Ag3BiN4 (#5); ML-r²SCAN; shear modulus 12.5 GPa
Li3Ag2Ge5Pt10 (#6); ML-r²SCAN; shear modulus 50 GPa